Surrogate-model predictions

TiO2(001) (brookite type)/Ce(001) interface by estimated r2SCAN+rVV10 (remark: this method failed a lab check: a work of adhesion's change between two substrates) -> ideal work of separation (W_sep) 2.38 J/m²
Pnma Fe3C(110) on Fm-3m PbSe(100) by estimated r2SCAN+rVV10 (remark: this method failed a lab check: work of separation) -> separation work 1.51 J/m²
molybdite-structured MoO3(100)/Ce(001) interface by estimated r2SCAN+rVV10 (remark: this method failed a lab check: a work of adhesion's change between two substrates) -> ideal work of separation (W_sep) 4.69 J/m²
TiNiSn(110) on a monoclinic Al2O3(100) substrate by estimated r2SCAN+rVV10 -> separation work 0.76 J/m²
Nb5B6(010) on a Nb2GaC(0001) substrate by estimated r2SCAN+rVV10 -> separation work 4.68 J/m²
Zr5Al3C(10-10) on a Ni(110) substrate by estimated r2SCAN+rVV10 -> separation work 4.23 J/m²
I-42d AgInSe2(101) on F-43m YNiSb(100) by estimated r2SCAN+rVV10 -> separation work 1.39 J/m²
Pm-3m TiRe(111) on P63/mmc NiSb(10-11) by estimated r2SCAN+rVV10 -> separation work 4.04 J/m²
SiTe2(0001) on a TiAl3(101) substrate by estimated r2SCAN+rVV10 -> separation work 1.95 J/m²
NbP(103) on a K(100) substrate by estimated r2SCAN+rVV10 -> separation work 1.13 J/m²
Au(110) on a NdSe(100) substrate by estimated r2SCAN+rVV10 -> separation work 1.98 J/m²
TaAs(101) on a Co2Al9(001) substrate by estimated r2SCAN+rVV10 -> separation work 3.11 J/m²
ZnGeP2(101) on an AlP(110) substrate by estimated r2SCAN+rVV10 -> separation work 1.11 J/m²
Fm-3m InTe(100) on Fm-3m ThSe(100) by estimated r2SCAN+rVV10 -> separation work 1.28 J/m²
P213 CoSi(100) on I4/mmm Ca4Bi2O(001) by estimated r2SCAN+rVV10 (remark: this method failed a lab check: work of separation) -> separation work 1.27 J/m²
Pnma ZrPtGe(001) on P-3m1 SrMg2As2(10-11) by estimated r2SCAN+rVV10 (remark: this method failed a lab check: work of separation) -> separation work 1.47 J/m²
LaPb3(110) on a PdAs2(110) substrate by estimated r2SCAN+rVV10 -> separation work 1.77 J/m²
P63/mmc Re(0001) on P42/mnm TiO2(100) by estimated r2SCAN+rVV10 (remark: this method failed a lab check: work of separation) -> separation work 1.52 J/m²
Ag3Sn(100) on a MgPd(111) substrate by estimated r2SCAN+rVV10 -> separation work 2.32 J/m²
anti-rutile-structured Ti2N(110)/K(110) interface by estimated r2SCAN+rVV10 (remark: this method has passed no lab check, and failed one on pairs that react) -> ideal work of separation (W_sep) 1.01 J/m²
IrO2(101) on a Cu3Sn(021) substrate by estimated r2SCAN+rVV10 -> separation work 1.85 J/m²
Pnma MgB4(100) on F-43m InP(111)B by estimated r2SCAN+rVV10 -> separation work 1.26 J/m²
NbIr(101) on a ScAl3(100) substrate by estimated r2SCAN+rVV10 -> separation work 3.98 J/m²
ZrB12(111) on a Cu3Au(100) substrate by estimated r2SCAN+rVV10 -> separation work 4.1 J/m²
Ti5Te4(110) on a Sr3GeO(010) substrate by estimated r2SCAN+rVV10 (remark: this method failed a lab check: work of separation) -> separation work 1.07 J/m²
Ir(111) on a Na3P(10-10) substrate by estimated r2SCAN+rVV10 (remark: this method failed a lab check: work of separation) -> separation work 2.11 J/m²
I4/mmm Ca4As2O(001) on P42/mnm NiF2(110) by estimated r2SCAN+rVV10 -> separation work 0.78 J/m²
Pm-3m Sr3SnO(110) on P4/nmm BaHCl(001) by estimated r2SCAN+rVV10 (remark: this method failed a lab check: work of separation) -> separation work 0.28 J/m²
WC(10-10) on a Na(100) substrate by estimated r2SCAN+rVV10 -> separation work 1.48 J/m²
AgScSe2(10-12) on a SrH2(001) substrate by estimated r2SCAN+rVV10 -> separation work 0.75 J/m²
Al(111) on TaN-ended TaN(10−11) (tungsten carbide structure) by estimated r2SCAN+rVV10 (remark: this method has passed no lab check, and failed one on pairs that react) -> ideal work of separation (W_sep) 2.92 J/m²
Nb21S8(100) on a ZrH2(101) substrate by estimated r2SCAN+rVV10 -> separation work 2.42 J/m²